In place of calculations or measurements, all entries below give a machine-learned model's estimate of what the named method would yield. Some random noise has been added.

In this work, the binding energy (positive means attraction) for neutral pair from neutral constituents for Moᵢ-Co_{Ge} in germanium at the ML-DFT-HSE06 level is about 2.3 eV.
For Cr on Si's site next to Sn on Si's site in diamond cubic Si (Fd-3m), we find the ML-DFT-HSE06 binding energy (positive if they attract) (between neutral defects) to be 0.2 eV.
For the relaxed separation work for the palladium (001)-on-molybdenum monocarbide (101̄0) (tungsten carbide type) interface carrying C at a dose of 1.4e15 cm^-2 (remark: this method has passed no lab check, and failed one on pairs that react), the ML-r2SCAN+rVV10 value is 3.4 J/m^2.
ML-DFT-r2SCAN | the VPd₃ (relaxed from COD 2311010)/SiGe (001) heterointerface hosting interstitial Cl (remark: an idealized interface) | dopant segregation energy | -2.6 eV
